Output of a DFT surrogate.

an ML model of a dielectric-dependent hybrid+SOC predicts that the interface of SrHfO3 with KTaO3, coherently strained to (001)-oriented LaInO3 (remark: this method failed a lab check) has a hole barrier from the first layer into the second of -0.48 eV. ML-r2SCAN gives a neutral Au vacancy in LaAuSi (space group P63mc) (Au-rich) a defect formation energy of 1.95 eV.